Surrogate-model predictions

| crystal | symmetry | case | functional | remark | result |
|---|---|---|---|---|---|
| GaP (gallium phosphide) | F-43m, no. 216 | diffusion of interstitial Nb, zinc-blende, singly positive | ML-r²SCAN | - | migration barrier 1.4 eV |
| CoSi2 (cobalt silicide) | Fm-3m, no. 225 | diffusion of interstitial He, fluorite-type | ML-predicted r²SCAN | - | migration barrier 0.36 eV |
| quartz (SiO2) | P3221, no. 154 | Cu–Sc complex (Cu_i–Sc_Si) | surrogate HSE06 | shallow levels aren't counted | charge-state transition level (0/1+) referenced to the VBM 2.48 eV |
| BN | F-43m, no. 216 | Mg–C complex (MgB–CN) | ML-estimated HSE06 | - | E_b (energy released on pairing) for C_N^{0} + Mg_B^{1-} -> (C_N-Mg_B)^{1-} 0.1 eV |
| monoclinic HfO2 | - | Si–B complex (SiHf–BHf) | estimated HSE06 | shallow levels aren't counted | charge-state transition level (0/1+) referenced to the VBM 0.87 eV |
| InP | F-43m | vanadium migration by the interstitial mechanism, zinc-blende, charge 0 | ML-r²SCAN | - | migration barrier 1.08 eV |
| ZnS (zinc sulfide) | F-43m, no. 216 | diffusion of interstitial Ni, zinc-blende, doubly positive | surrogate r²SCAN | - | migration barrier 0.8 eV |
| A-La2O3 | - | Ti–Na complex (TiLa–NaLa) | surrogate HSE06 | - | E_b (energy released on pairing) for Na_La^{2-} + Ti_La^{1+} -> (Na_La-Ti_La)^{1-} 0.49 eV |
| GeO2 | P42/mnm, no. 136 | Ge-vacancy-assisted migration of Ge-site Ga, rutile, net charge -5 | ML-predicted r²SCAN | - | migration barrier 2.55 eV |
| m-ZrO2 | - | Ca–As complex (CaZr–AsO) | ML-predicted HSE06 | shallow levels aren't counted | charge-state transition level (3−/1−) referenced to the VBM 3.07 eV |
| diamond cubic Si | Fd-3m, no. 227 | Bi–Al complex (BiSi–AlSi) | ML-HSE06 | - | E_b (energy released on pairing) for Al_Si^{1-} + Bi_Si^{1+} -> (Al_Si-Bi_Si)^{0} 0.67 eV |
| fluorite CeO2 | - | Cl–Sc complex (Cl_i–Sc_Ce) | ML-HSE06 | - | E_b (energy released on pairing) for Sc_Ce^{1-} + Cl_i^{0} -> (Sc_Ce-Cl_i)^{1-} 0.87 eV |
| 2H-WSe2 | P63/mmc | N on Se's site next to interstitial Ni | ML-HSE06 | - | E_b (energy released on pairing) for neutral defects 1.23 eV |
| anatase (TiO2) | - | C–Si complex (C_i–Si_Ti) | surrogate HSE06 | - | E_b (energy released on pairing) for neutral defects 0.85 eV |
| corundum (Al2O3) | - | vacancy–Nb complex (VO–NbAl) | estimated HSE06 | shallow levels aren't counted | charge-state transition level (4−/3−) referenced to the VBM 8.08 eV |
| zincblende SiGe | - | Fe–B complex (Fe_i–B_Ge), long-range-ordered alloy | estimated HSE06 | - | E_b (energy released on pairing) for neutral defects 1.03 eV |
| cubic diamond (C) | - | Te–N complex (TeC–NC) | ML-estimated HSE06 | shallow levels aren't counted | charge-state transition level (0/1+) referenced to the VBM 4 eV |
| zircon-type HfSiO4 | - | vacancy–Se complex (VHf–SeO) | ML-predicted HSE06 | - | E_b (energy released on pairing) for p-type limit, E_F = E_v 4.57 eV |
| Si2N2O | Cmc21, no. 36 | Sc–Ga complex (ScSi–GaN) | ML-predicted HSE06 | shallow levels aren't counted | charge-state transition level (3+/4+) referenced to the VBM 0.22 eV |
| zinc-blende ZnSe | F-43m | Nb on Zn's site next to a vacancy of Se | surrogate HSE06 | - | E_b (energy released on pairing) for neutral defects 0.78 eV |
| antiferrodistortive SrTiO3 | - | Li–Fe complex (LiSr–FeTi) | ML-HSE06 | shallow levels aren't counted | charge-state transition level (0/1+) referenced to the VBM 0.47 eV |
| β-Ga2O3 | - | Te–Ca complex (TeO–CaGa) | ML-HSE06 | shallow levels aren't counted | charge-state transition level (3+/4+) referenced to the VBM 0.66 eV |
| GaSb (gallium antimonide) | F-43m, no. 216 | diffusion of interstitial Au, zinc-blende, singly positive | estimated HSE06 | - | migration barrier 0.31 eV |
| wurtzite AlN | P63mc, no. 186 | Co–Mn complex (Co_i–Mn_Al) | ML-predicted HSE06 | shallow levels aren't counted | charge-state transition level (1+/2+) referenced to the VBM 1.19 eV |
| SiC | P63mc, no. 186 | C-vacancy-assisted migration of C-site Mo, 4H, doubly negative | surrogate r²SCAN | - | migration barrier 4.35 eV |
| zincite (ZnO) | - | Fe–In complex (Fe_i–In_Zn) | estimated HSE06 | - | E_b (energy released on pairing) for In_Zn^{1+} + Fe_i^{2+} -> (In_Zn-Fe_i)^{3+} -1.12 eV |
| InGaZnO4 (indium gallium zinc oxide) | P2/m, no. 10 | Re–As complex (ReZn–AsGa), long-range-ordered alloy | ML-predicted HSE06 | shallow levels aren't counted | charge-state transition level (2+/3+) referenced to the VBM 2.12 eV |
| Ge | Fd-3m, no. 227 | diffusion of interstitial Au, diamond-cubic, singly positive | estimated r²SCAN | - | migration barrier 0.18 eV |
| WS2 (tungsten sulfide) | P63/mmc, no. 194 | diffusion of interstitial Li, bulk 2H, singly positive | ML-estimated r²SCAN | - | migration barrier 0.6 eV |
| bixbyite In2O3 | Ia-3, no. 206 | La–C complex (LaIn–CO) | estimated HSE06 | - | E_b (energy released on pairing) for C_O^{4+} + La_In^{0} -> (C_O-La_In)^{4+} -0.02 eV |
| Cu2O (copper oxide) | Pn-3m, no. 224 | Ti–Mg complex (TiCu–MgCu) | ML-HSE06 | shallow levels aren't counted | charge-state transition level (1+/2+) referenced to the VBM 1.07 eV |
| AlAs (aluminum arsenide) | F-43m, no. 216 | diffusion of interstitial Sn, zinc-blende, net charge +4 | surrogate HSE06 | - | migration barrier 2.34 eV |